* AgCd2InSe4 (I-42m), Cd-site Li, in the growth that favours it most: ML-r²SCAN+rVV10 with HSE06 band edges (remark: further charges may be stable) formation energy (EF = Eg/2) 0.4 eV
* CdS (P3221), Zr in an interstitial position: an ML model of the study of a defect (r²SCAN+rVV10, against HSE06's band edges) (remark: further charges may be stable) E_f(defect) at EF = (EV + EC)/2 for the most favorable chemical potentials 1.1 eV
* Bi2Se2S (Pnma), Bi-site Ti, in the growth that favours it most: ML-r²SCAN+rVV10 with HSE06 band edges (remark: further charges may be stable) formation energy (EF = Eg/2) 1.1 eV
* In2WO6 (P212121), H in an interstitial position: an ML model of the study of a defect (r²SCAN, against HSE06's band edges, with one trapped carrier's self-interaction removed) (remark: further charges may be stable) E_f(defect) at EF = (EV + EC)/2 for the most favorable chemical potentials -0.5 eV